None of the values below was calculated or measured; each is a machine-learned estimate of what the named method would yield. Some random noise has been added.

When an interstitial Cl atom at the interface that Si(001) forms with alpha-FeSi2 (remark: an idealized interface) is treated with ML-r2SCAN, the bulk-to-interface transfer energy (dopant energy at the best interface site minus that in the semiconductor) is about -3.4 eV.
Based on ML-r2SCAN, the interface segregation energy (lowest-energy interface site minus semiconductor bulk site) for one Zn atom in an interstitial position at an interface site in the V3Pd/Si(110) stack (remark: an idealized interface) is estimated at -2.3 eV.
For the segregation energy (energy change on moving the dopant from inside the semiconductor to its most stable interface site) for one Se atom in place of a host Si atom at the junction of amorphous Ta0.7La0.3O2.2 and Si(001) (remark: an idealized interface; a learned potential made the glass), the ML-r2SCAN value is about -0.8 eV.
With ML-r2SCAN, the segregation energy (energy change on moving the dopant from inside the semiconductor to its most stable interface site) for an extra Au atom between lattice sites at the plane of contact between BaSi and Si(001) (remark: an idealized interface) is -2.7 eV.
The energy of segregation (dopant at the optimal interface site minus dopant in the semiconductor) that ML-r2SCAN assigns to one B atom in place of a host Si atom at the Mo3Ge/Si(111) interface (remark: an idealized interface) is about -0.51 eV.
Applied to Sc at an interstitial site at the interface of amorphous Si0.9Ge0.1O2 on Si(001) (remark: an idealized interface; a learned potential made the glass), ML-r2SCAN gives the segregation energy (energy change on moving the dopant from inside the semiconductor to its most stable interface site) as -2.8 eV.
Modelling amorphous La0.6Al0.4O1.5 on Ge(001) with an extra Mn atom between lattice sites at the interface (remark: an idealized interface; a learned potential made the glass) with ML-r2SCAN, one finds that the interfacial segregation energy is about -2.16 eV.
ML-r2SCAN puts the segregation energy (best interface site versus semiconductor bulk, negative values favour pile-up) for the VSi2/Si(110) interface with the Pt interstitial (remark: an idealized interface) at -2.8 eV.
Here the segregation energy (final minus initial energy as the dopant leaves the semiconductor interior for the best interface site) for In substituting for Si at the Ti2Pd3/Si(001) interface (remark: an idealized interface) is given by ML-r2SCAN as -1.4 eV.
For Se on a host lattice site in the interfacial region of Y5Ge3/Ge(111) (remark: an idealized interface), the segregation energy (dopant energy at the best interface site minus that inside the semiconductor) expected from ML-r2SCAN is -3.5 eV.
According to ML-r2SCAN, the segregation energy per dopant atom for substitutional Se on the Si site sitting between the Ir2Si film and the SiGe(110) surface (remark: an idealized interface) equals about -1.8 eV.
Question: For interstitial Na at the PtSi/Ge(110) interface (remark: an idealized interface), what is the segregation energy (best interface site versus semiconductor bulk, negative values favour pile-up) in ML-r2SCAN? Answer: about -1.1 eV.
